Estimated by a model fitted to DFT

HfSiO4, Se_O with a neighbouring V_O [0], zircon-type; ML-estimated r2SCAN; migration barrier 4.23 eV